Ga2AlV3O12 [P-1], (110) surface | ML-DFT (r2SCAN) | VBM depth below vacuum: 7.82 eV
Ge2 Na3 P3 Sn1 [Cm], (010)-oriented surface | ML-DFT (r2SCAN) | VBM depth below vacuum: 3.97 eV
Ca1 Ga2 Ge2 O8 [C2/c], (100)-oriented surface | ML-DFT (r2SCAN) | VBM depth below vacuum: 7.21 eV
Hf1 O3 Tl2 [P21/m], (001)-oriented surface | ML-r2SCAN+U+rVV10 | VBM depth below vacuum: 4.89 eV
Na3 S4 Ta1 [P-421c], (101)-oriented surface | ML-r2SCAN+rVV10 | VBM depth below vacuum: 5.04 eV
Cd1 Mg40 N32 Zn7 [Imm2], (010)-oriented surface | ML-DFT (r2SCAN) | VBM depth below vacuum: 3.53 eV
Li1 Rb1 Se1 [P4/nmm], (001)-oriented surface | ML-DFT (r2SCAN) | VBM depth below vacuum: 2.56 eV
ordered AlSb0.5As0.5 [R3m], (11-20)-oriented surface | ML-r2SCAN+rVV10 | VBM depth below vacuum: 5.19 eV
C26H22N4O4 [P-1], (011)-oriented surface | ML-DFT (r2SCAN) | VBM depth below vacuum: 5.47 eV
In1 Li5 Se4 [P21/m], (100)-oriented surface | ML-r2SCAN+rVV10 | VBM depth below vacuum: 5.14 eV
Br1 In1 [P-3m1], (0001)-oriented surface | ML-r2SCAN+rVV10 | VBM depth below vacuum: 4.96 eV
Cu2ZnSnS4 [P-42m], (101) surface | ML-DFT (r2SCAN) | VBM depth below vacuum: 5.32 eV
Rb2Ge2S5 [C2/c], (001) surface | ML-r2SCAN+rVV10 | VBM depth below vacuum: 5.46 eV
K1 Sb1 Te2 [R-3m], (10-11)-oriented surface | ML-DFT (r2SCAN) | VBM depth below vacuum: 4.23 eV
C10H7ClN2O2 [P21], (012)-oriented surface | ML-r2SCAN+rVV10 | VBM depth below vacuum: 5.79 eV
Hf1 Mg6 O12 Si2 [P4/nmm], (201)-oriented surface | ML-DFT (r2SCAN) | VBM depth below vacuum: 5.64 eV
ZrTeSe2 [P-1], (10-1) surface | ML-r2SCAN+rVV10 | VBM depth below vacuum: 4.97 eV
F18 Nb3 Ni1 [R-3], (11-20)-oriented surface | ML-r2SCAN+rVV10 | VBM depth below vacuum: 9.88 eV
Ag1 B1 Ca2 O4 [Pmn21], (010)-oriented surface | ML-DFT (r2SCAN) | VBM depth below vacuum: 4.40 eV
In2Ti2S7 [C2/m], (111) surface | ML-DFT (r2SCAN) | VBM depth below vacuum: 6.40 eV
Ga2 S5 Si1 [C2221], (100)-oriented surface | ML-DFT (r2SCAN) | VBM depth below vacuum: 6.50 eV
NaAlPo2 [I4/mcm], (001) surface | ML-r2SCAN+rVV10 | VBM depth below vacuum: 4.13 eV
As4 Cs10 S30 Sb6 Sn5 [I4/mcm], (210)-oriented surface | ML-r2SCAN+rVV10 | VBM depth below vacuum: 4.53 eV
Al1 Au1 Li2 Si2 [I-42d], (110)-oriented surface | ML-DFT (r2SCAN) | VBM depth below vacuum: 3.90 eV
Sr2CaO3 [Fddd], (010) surface | ML-DFT (r2SCAN) | VBM depth below vacuum: 3.78 eV
As2 Ge1 Zn1 [I-42d], (110)-oriented surface | ML-DFT (PBEsol) | VBM depth below vacuum: 5.11 eV
K6SiTc3Ge11N25 [Cmcm], (100) surface | ML-DFT (r2SCAN) | VBM depth below vacuum: 3.61 eV
KTlHfSe3 [P21/m], (001) surface | ML-r2SCAN+rVV10 | VBM depth below vacuum: 4.59 eV
ordered ZnSe0.75S0.25 [Pmn21], (010)-oriented surface | ML-r2SCAN+rVV10 | VBM depth below vacuum: 6.02 eV
Ac1 F4 Fr1 [P4/mmm], (112)-oriented surface | ML-DFT (r2SCAN) | VBM depth below vacuum: 7.13 eV
Li3Y2InF12 [I41/a], (001) surface | ML-DFT (r2SCAN) | VBM depth below vacuum: 8.74 eV
TlInGeSe3 [P21/m], (012) surface | ML-r2SCAN+rVV10 | VBM depth below vacuum: 4.94 eV